Machine-learning estimates, not calculations

| compound | method | remark | ideal work of separation (W_sep) [J/m2] |
|---|---|---|---|
| TiRe(110) [Pm-3m] on top of TiO2(110) [P4_2/mnm] | ML-r2SCAN+rVV10 | this method failed a lab check: work of separation | 2.5 |
| I41md NbAs(001) on I4/mmm TiGa3(112) | ML-r2SCAN+rVV10 | - | 3.8 |